Machine-learning estimates, not calculations

With surrogate r2SCAN+rVV10, we obtain for P63/mmc Dy(10-10) on I4/mmm Gd2BiO2(001) a work of separation of 2.57 J/m².
Calculations on P4/mbm Nb3B2(110) on P63/mmc Cr2AlC(0001) with surrogate r2SCAN+rVV10 yield a work of separation of 5.22 J/m².
With surrogate r2SCAN+rVV10, we obtain for Pd(110) covered by NbGa3(001) a work of separation of 4.12 J/m².
Calculations on LaRh(010) covered by Ta2C(01-11) with surrogate r2SCAN+rVV10 yield a work of separation of 2.54 J/m².
Calculations on Pm-3m RbCaF3(100) on Fm-3m NaF(100) with surrogate r2SCAN+rVV10 yield a work of separation of 0.84 J/m².
With surrogate r2SCAN+rVV10, we obtain for TiN(001) bonded to Na2O(111) (remark: this method failed a lab check: a work of adhesion's change between two substrates) a work of separation of 0.42 J/m².
Calculations on ZnSe2(100) covered by BaHBr(001) with surrogate r2SCAN+rVV10 yield a work of separation of 0.47 J/m².
With surrogate r2SCAN+rVV10, we obtain for Pm-3m FeCo(110) on C2/m TiO(001) a work of separation of 3.08 J/m².
With surrogate r2SCAN+rVV10, we obtain for MgCN2(01-12) covered by MgAu(110) (remark: this method failed a lab check: work of separation) a work of separation of 0.54 J/m².
With surrogate r2SCAN+rVV10, we obtain for Ba3GeO(010) covered by Ca4Bi2O(001) a work of separation of 0.65 J/m².
Calculations on NaHF2(01-12) covered by SrN6(011) with surrogate r2SCAN+rVV10 yield a work of separation of 0.43 J/m².
With surrogate r2SCAN+rVV10, we obtain for rhombohedral BaTiO3(11-20) covered by Co2MnSn(100) (remark: this method failed a lab check: work of separation) a work of separation of 1.7 J/m².
With surrogate r2SCAN+rVV10, we obtain for MoB(001) covered by V3Ge(100) a work of separation of 3.96 J/m².
Calculations on CaCrO4(110) covered by Ti3B4(001) with surrogate r2SCAN+rVV10 (remark: this method failed a lab check: work of separation) yield a work of separation of 2 J/m².
Calculations on Zn(0001) bonded to KCl(110) with surrogate r2SCAN+rVV10 (remark: this method failed a lab check: a work of adhesion's change between two substrates) yield a work of separation of 0.37 J/m².
Calculations on FeSi(100) covered by CdGeAs2(110) with surrogate r2SCAN+rVV10 yield a work of separation of 1.94 J/m².
With surrogate r2SCAN+rVV10, we obtain for Fm-3m YH2(110) on Fm-3m NiSi2(111) a work of separation of 1.97 J/m².
With surrogate r2SCAN+rVV10, we obtain for SrRuO3(100) covered by LaCuO3(11-20) a work of separation of 3.29 J/m².
With surrogate r2SCAN+rVV10, we obtain for Y2Si2O7(010) covered by ScNbO4(11-1) a work of separation of 1.48 J/m².
Calculations on Tl(0001) bonded to YVO4(110) with surrogate r2SCAN+rVV10 (remark: this method failed a lab check: a work of adhesion's change between two substrates) yield a work of separation of 0.47 J/m².
Calculations on CaPtF6(11-20) covered by V2GaC(0001) with surrogate r2SCAN+rVV10 (remark: this method failed a lab check: work of separation) yield a work of separation of 5.13 J/m².
With surrogate r2SCAN+rVV10, we obtain for ZnIn2Te4(100) covered by WB(001) (remark: this method failed a lab check: work of separation) a work of separation of 1.14 J/m².
With surrogate r2SCAN+rVV10, we obtain for hexagonal Co(0001) covered by Ti2AlN(0001) a work of separation of 5.28 J/m².
Calculations on ZnO(0001)A covered by TaTe2(20-1) with surrogate r2SCAN+rVV10 (remark: this method failed a lab check: work of separation) yield a work of separation of 0.71 J/m².
Calculations on Ca(001) bonded to InTaO4(−111) with surrogate r2SCAN+rVV10 (remark: this method failed a lab check: a work of adhesion's change between two substrates) yield a work of separation of 2.65 J/m².
With surrogate r2SCAN+rVV10, we obtain for Pd(111) bonded to Sn-terminated Zr2SnC(0001) (remark: this method has passed no lab check, and failed one on pairs that react) a work of separation of 3.81 J/m².
With surrogate r2SCAN+rVV10, we obtain for TlBr(100) covered by NdS2(100) a work of separation of 0.43 J/m².
With surrogate r2SCAN+rVV10, we obtain for IrGe(001) covered by Ni2Ge(100) a work of separation of 2.64 J/m².
Calculations on Fm-3m Pb(111) on Im-3m Na(100) with surrogate r2SCAN+rVV10 yield a work of separation of 0.74 J/m².
Calculations on TeO2(101) covered by SrSn(001) with surrogate r2SCAN+rVV10 (remark: this method failed a lab check: work of separation) yield a work of separation of 1.36 J/m².
With surrogate r2SCAN+rVV10, we obtain for BaSiF6(10-10) covered by Ta5B6(010) (remark: this method failed a lab check: work of separation) a work of separation of 0.45 J/m².
With surrogate r2SCAN+rVV10, we obtain for ThTe(111) covered by Pt3Si(11-1) a work of separation of 4.58 J/m².